- SnScS (space group #129): ML-r2SCAN+rVV10 lowest plasmon 16.7 eV
- Fe2TcIn (space group P4/nmm): ML-r2SCAN lowest plasmon 15.2 eV